Estimates, from a fitted model

Each compound, then its ML-estimated lattice constant a [Angstrom]
cubic Na3TaS2Te2 (#217) is 8.64
cubic Ba0.5La0.5CrO2.833 (#221) is 4.056
Cr3Ni (Pm-3n) is 4.767
tetragonal NaY(MoO4)2 (#88) is 5.291
cubic Na2ReBr6 (#225) is 9.39
hexagonal DySiO3F (#190) is 7.86
tetragonal BaAl3Ga (#107) is 4.621
Nb0.95Ta0.05O2 (P42/mnm) is 6.70